melt-quenched amorphous Ti26.3Hf4.7Si2.3O66.7 | ML-r2SCAN with HSE06's shift (remark: a learned potential made the glass; this method failed a lab check) | estimated Tauc gap 4.10 eV
melt-quenched amorphous GeTeS (atomic ratio Ge:Te:S = 51:16:33) | ML-r2SCAN with HSE06's shift (remark: a learned potential made the glass; this method failed a lab check) | estimated Tauc gap 0.60 eV
melt-quenched amorphous Al16.9Zn11.6Ge8.5Sr7.6O43.2N12.2 | ML-r2SCAN with HSE06's shift (remark: a learned potential made the glass; this method failed a lab check) | estimated Tauc gap 3.60 eV
melt-quenched amorphous Zr18.2Lu13.5Y2.9La1.8O63.6 | ML-r2SCAN with HSE06's shift (remark: a learned potential made the glass; this method failed a lab check) | estimated Tauc gap 5.23 eV